Within ML-r2SCAN, La2CoCu3As4 (space group P-4m2) is found to have a product of resistivity and mean free path of 27.9 ×10⁻¹⁶ Ω m². Within ML-r2SCAN, ScAg$_{2}$Au (space group I$\bar{4}$m2, no. 119) is found to have a product of resistivity and mean free path of 13.8 ×10⁻¹⁶ Ω m². Within ML-r2SCAN, Ti$_{3}$Co (space group Pm$\bar{3}$n, no. 223) is found to have a product of resistivity and mean free path of 14.1 ×10⁻¹⁶ Ω m². Within ML-r²SCAN+rVV10, BaNi$_{4}$Sb$_{12}$ (space group Im$\bar{3}$, no. 204) is found to have a product of resistivity and mean free path of 18.1 ×10⁻¹⁶ Ω m². Within ML-r2SCAN, VAl$_{14}$ (space group P4$_{2}$/mnm, no. 136) is found to have a product of resistivity and mean free path of 16.4 ×10⁻¹⁶ Ω m². Ba$_{2}$Rh$_{3}$NiZn$_{4}$ (space group P$\bar{4}$m2, no. 115) was studied in ML-r2SCAN, where its product of resistivity and mean free path equals 23.1 ×10⁻¹⁶ Ω m². BaCaGa$_{3}$SbPt$_{4}$ (space group P$\bar{4}$m2, no. 115) was studied in ML-r2SCAN, where its product of resistivity and mean free path equals 17.9 ×10⁻¹⁶ Ω m². Within ML-r2SCAN, MgRhSc (space group P4/nmm, no. 129) is found to have a product of resistivity and mean free path of 20.2 ×10⁻¹⁶ Ω m². Within ML-r2SCAN, Sm$_{2}$Er$_{2}$Mn$_{3}$Ge$_{10}$Rh$_{3}$ (space group P$\bar{4}$2m, no. 111) is found to have a product of resistivity and mean free path of 34.3 ×10⁻¹⁶ Ω m². Pt$_{8}$Ga$_{2}$Ge (space group C2/m, no. 12) was studied in ML-r2SCAN, where its product of resistivity and mean free path equals 16.6 ×10⁻¹⁶ Ω m². AuNbTe4 (space group P2/m) was studied in ML-r²SCAN+rVV10, where its product of resistivity and mean free path equals 61.4 ×10⁻¹⁶ Ω m². BaCa$_{6}$ZnFe$_{2}$ (space group P6$_{3}$/mmc, no. 194) was studied in ML-r2SCAN, where its product of resistivity and mean free path equals 46.1 ×10⁻¹⁶ Ω m². HfNpTa$_{2}$Te$_{2}$O$_{3}$ (space group R3m, no. 160) was studied in ML-r2SCAN, where its product of resistivity and mean free path equals 57.3 ×10⁻¹⁶ Ω m². Within ML-r2SCAN, Sr$_{5}$Ca$_{9}$RhAu$_{8}$ (space group I422, no. 97) is found to have a product of resistivity and mean free path of 29.9 ×10⁻¹⁶ Ω m². Within ML-r2SCAN, TmMnGe (space group Pnma, no. 62) is found to have a product of resistivity and mean free path of 31.8 ×10⁻¹⁶ Ω m². Y$_{2}$Ir$_{4}$Ga$_{3}$Si (space group P$\bar{4}$m2, no. 115) was studied in ML-r2SCAN, where its product of resistivity and mean free path equals 15.4 ×10⁻¹⁶ Ω m². Within ML-r2SCAN, Sn$_{3}$Pd$_{4}$Al$_{2}$ (space group C2/m, no. 12) is found to have a product of resistivity and mean free path of 15.5 ×10⁻¹⁶ Ω m². Within ML-r2SCAN, Sr$_{3}$In$_{2}$Fe$_{2}$Ru$_{6}$Pt$_{8}$ (space group P3m1, no. 156) is found to have a product of resistivity and mean free path of 22.4 ×10⁻¹⁶ Ω m². Within ML-r²SCAN+rVV10, Yb$_{12}$Al$_{3}$O$_{4}$ (space group Im$\bar{3}$, no. 204) is found to have a product of resistivity and mean free path of 46.4 ×10⁻¹⁶ Ω m². Y$_{18}$Co$_{5}$Cu$_{15}$Ni$_{2}$ (space group P4mm, no. 99) was studied in ML-r2SCAN, where its product of resistivity and mean free path equals 23.6 ×10⁻¹⁶ Ω m². TaNbMn$_{4}$ (space group P$\bar{3}$m1, no. 164) was studied in ML-r2SCAN, where its product of resistivity and mean free path equals 28.0 ×10⁻¹⁶ Ω m². Within ML-r2SCAN, Tb4Zr4Cd14Mo (space group Pmc21) is found to have a product of resistivity and mean free path of 30.4 ×10⁻¹⁶ Ω m². Zr$_{6}$FeNi$_{22}$Pd$_{6}$ (space group R$\bar{3}$, no. 148) was studied in ML-r2SCAN, where its product of resistivity and mean free path equals 23.0 ×10⁻¹⁶ Ω m². Eu2TeF6 (space group Immm) was studied in ML-r²SCAN+U, where its product of resistivity and mean free path equals 98 ×10⁻¹⁶ Ω m². MnNi$_{2}$Pt$_{3}$ (space group Amm2, no. 38) was studied in ML-r2SCAN, where its product of resistivity and mean free path equals 10.7 ×10⁻¹⁶ Ω m². Ir$_{2}$Ga$_{9}$ (space group Pc, no. 7) was studied in ML-r2SCAN, where its product of resistivity and mean free path equals 35.8 ×10⁻¹⁶ Ω m². Within ML-r²SCAN+rVV10, Sc2GaGeBi4Se6 (space group P4/mmm) is found to have a product of resistivity and mean free path of 26.6 ×10⁻¹⁶ Ω m². Within ML-r2SCAN, Sc$_{5}$GeS$_{4}$ (space group I4/m, no. 87) is found to have a product of resistivity and mean free path of 13.6 ×10⁻¹⁶ Ω m². CoP (cobalt monophosphide) (space group P6$_{3}$/mmc, no. 194) was studied in ML-r2SCAN, where its product of resistivity and mean free path equals 11.2 ×10⁻¹⁶ Ω m². Within ML-r2SCAN, NbFeRuNi (space group Pmmm, no. 47) is found to have a product of resistivity and mean free path of 10.8 ×10⁻¹⁶ Ω m². Within ML-r2SCAN, Sr5Ga5B (space group P-6m2) is found to have a product of resistivity and mean free path of 38.5 ×10⁻¹⁶ Ω m². CaRh$_{4}$Zn$_{2}$ (space group I4/mmm, no. 139) was studied in ML-r2SCAN, where its product of resistivity and mean free path equals 13.6 ×10⁻¹⁶ Ω m².